Estimates for ideal, clean interfaces

Compound & Theory & Work of separation [J/m²] \\
\hline
P-3m1 Ge2As2Te5(0001) on P42/ncm AuBr(001) & estimated r2SCAN+rVV10 & 0.22 \\